# Predictions of a model fitted to DFT for possibly hypothetical materials (not simulated directly)

formula & theory & remark & energy of formation [eV per atom] \\
\hline
amorphous Si-B-Lu-O (cation ratio Si:B:Lu = 56:23:21) & ML-r2SCAN+rVV10 & a learned potential made the glass & -3.02 \\
amorphous Al89La11 oxide & ML-r2SCAN+rVV10 & a learned potential made the glass & -3.30 \\
amorphous antimony-phosphorus-tellurium-selenium (36 at.% Sb, 12 at.% P, 43 at.% Te and 9 at.% Se) & ML-r2SCAN+rVV10 & a learned potential made the glass & 0.01 \\
amorphous Hf58Mo30Al12 oxide & ML-r2SCAN+rVV10 & a learned potential made the glass & -3.18 \\
amorphous W-Zn-O (cation ratio W:Zn = 52:48) & ML-r2SCAN+rVV10 & a learned potential made the glass & -2.06 \\
amorphous W64Al36 oxynitride with 34% N & ML-r2SCAN+rVV10 & a learned potential made the glass & -1.94 \\
amorphous antimony-tellurium-sulfur (39 at.% Sb, 40 at.% Te and 21 at.% S) & ML-r2SCAN+rVV10 & a learned potential made the glass & -0.07 \\
amorphous Zn-Si-Ga-W-O (cation ratio Zn:Si:Ga:W = 67:16:12:5) & ML-r2SCAN+rVV10 & a learned potential made the glass & -1.98 \\
amorphous Hf$_{23.2}$Sc$_{7.2}$Si$_{6.4}$Al$_{3.2}$O$_{30}$N$_{30}$ & ML-r2SCAN+rVV10 & a learned potential made the glass & -2.56 \\
amorphous Si-Zr-Ca-O (cation ratio Si:Zr:Ca = 63:21:16) & ML-r2SCAN+rVV10 & a learned potential made the glass & -3.18 \\
amorphous zirconium-tellurium-selenium (10 at.% Zr, 37 at.% Te and 53 at.% Se) & ML-r2SCAN+rVV10 & a learned potential made the glass & -0.16 \\
amorphous germanium-arsenic-tellurium-selenium (31 at.% Ge, 9 at.% As, 49 at.% Te and 11 at.% Se) & ML-r2SCAN+rVV10 & a learned potential made the glass & 0.03 \\
nickel-yttrium-zirconium-lanthanum glass (66 at.% Ni, 20 at.% Y, 10 at.% Zr and 4 at.% La) & ML-r²SCAN & a learned potential made the glass & -0.27 \\
amorphous Al55Ti25H20 at 2.172 g/cm³ & ML-r2SCAN+rVV10 & a learned potential made the glass & -0.12 \\
amorphous Ge21S29Te50 & ML-r2SCAN+rVV10 & a learned potential made the glass & -0.06 \\
amorphous Ti-Nb-Si-O (cation ratio Ti:Nb:Si = 75:18:7) & ML-r2SCAN+rVV10 & a learned potential made the glass & -3.18 \\
amorphous Mg58Bi42 oxide & ML-r2SCAN+rVV10 & a learned potential made the glass & -2.10 \\
amorphous Ga-Sn-O (cation ratio Ga:Sn = 63:37) & ML-r2SCAN+rVV10 & a learned potential made the glass & -1.89 \\
amorphous Mg34Si25Zn24Ta17 oxide & ML-r2SCAN+rVV10 & a learned potential made the glass & -2.74 \\
amorphous Zn16S84 & ML-r2SCAN+rVV10 & a learned potential made the glass & -0.13 \\
amorphous silicon-arsenic-antimony-tellurium (23 at.% Si, 60 at.% As, 3 at.% Sb and 14 at.% Te) & ML-r2SCAN+rVV10 & a learned potential made the glass & 0.06 \\
amorphous arsenic-tellurium-sulfur (41 at.% As, 45 at.% Te and 14 at.% S) & ML-r2SCAN+rVV10 & a learned potential made the glass & 0.08 \\
amorphous Al-doped SiO$_2$ (14 cation % Al) & ML-r2SCAN+rVV10 & a learned potential made the glass & -2.98 \\
amorphous P$_{26.5}$Lu$_{9.3}$O$_{32.1}$N$_{32.1}$ & ML-r2SCAN+rVV10 & a learned potential made the glass & -1.88 \\
amorphous Ta36B37Co27 & ML-r²SCAN & a learned potential made the glass & -0.26 \\
cobalt-tungsten-hafnium glass (44 at.% Co, 40 at.% W and 16 at.% Hf) & ML-r²SCAN & a learned potential made the glass & 0.19 \\
amorphous Zr$_{23.8}$Al$_{15.2}$O$_{42.1}$N$_{18.9}$ & ML-r2SCAN+rVV10 & a learned potential made the glass & -2.83 \\
amorphous bismuth-arsenic-tellurium (12 at.% Bi, 52 at.% As and 36 at.% Te) & ML-r2SCAN+rVV10 & a learned potential made the glass & 0.07 \\
amorphous Ti65Sb35 oxide & ML-r2SCAN+rVV10 & a learned potential made the glass & -2.65 \\
amorphous Co73W13Si14 & ML-r²SCAN & a learned potential made the glass & 0.06 \\
amorphous Si32N45H23 at 2.411 g/cm³ & ML-r2SCAN+rVV10 & a learned potential made the glass & -0.86 \\
amorphous Ga66Ge24Hf10 oxide & ML-r2SCAN+rVV10 & a learned potential made the glass & -2.12 \\